Crystal & Symmetry & Case & Theory & Remark & Result \\
\hline
InAs$_{1-x}$Sb$_x$ (x = 0.0625)–In$_{0.4375}$Al$_{0.5625}$As$_{0.5625}$Sb$_{0.4375}$ heterointerface on a (110) GaSb substrate & - & - & ML-HSE06 + SOC & this method failed a lab check & valence band offset of InAs$_{0.9375}$Sb$_{0.0625}$ with respect to In$_{0.4375}$Al$_{0.5625}$As$_{0.5625}$Sb$_{0.4375}$ 0.0 eV \\
melt-quenched amorphous SiO$_2$-CaO-P$_2$O$_5$ (molar ratio 74.3:20.9:4.7) & - & - & ML-r²SCAN with HSE06's shift & a learned potential made the glass; this method failed a lab check & estimated Tauc gap 7.0 eV \\
bilayer GeBi$_2$Se$_4$ & - & - & ML-r²SCAN+rVV10 & this method failed a lab check & W$_{sep}$ 0.30 J/m2 \\
MgCa$_2$BaSi$_2$O$_8$ & P$\bar{3}$m1 & - & ML-r²SCAN+rVV10 & - & compression modulus 123 GPa \\
Pt$_2$GdP$_2$ & I4/mmm & - & ML-DFT-PBEsol & - & room-temperature resistivity 39 uOhm cm \\
a-W$_{43}$Mo$_{40}$Co$_{17}$ & - & - & ML-DFT (r2SCAN) & a learned potential made the glass & formation energy per atom 0.4 eV per atom \\
Nd$_3$AsTe$_3$ & I4$_1$32 & temperature: 300 & ML-r²SCAN+rVV10 & - & direction-averaged phonon thermal conductivity of the isotopically pure crystal at 300 K from the Boltzmann transport equation with r2SCAN 2.1 W m⁻¹ K⁻¹ \\
Pb$_2$Bi$_2$YI$_5$O$_{10}$ & P2$_1$2$_1$2$_1$ & - & ML-QSGW & - & estimated band gap 4.0 eV \\